Crystal  Symmetry  Method  Result
Ni8Ta3C30  Pm-3m  ML-r²SCAN  transverse sound speed 4.4 km/s
Na2Ga2B2P4O18H2  P21/c  ML-r²SCAN  electron density of states mass 0.5 m_e
VNb3TaSb2  Pmma  ML-r²SCAN  reflectance (450 nm) 54 %
AlCoSi  Pnma  ML-r²SCAN  highest plasma frequency 5.0 eV